Estimates, from a fitted model

The ML-estimated formation enthalpy of UN8S8 is 0.27 eV/atom. The ML-estimated formation enthalpy of O6UV2 is -3.00 eV/atom.